{"formula": "BaSi₂O₅", "sg": "No. 5", "xc": "ML-r²SCAN, quasi-harmonic to first order", "mean linear thermal expansion at 300 K by r2SCAN [10⁻⁶/K]": 10}